Compound & Symmetry & Functional & Result \\
\hline
C24H36F3NO2 & P1 & ML-r2SCAN and r2SCAN+rVV10 & ion-clamped dielectric constant 2.41 \\
monoclinic Mo2O6·H2O & Cm, no. 8 & ML-r2SCAN meta-GGA & clamped-ion permittivity ε_∞ computed with the r2SCAN functional 4.19 \\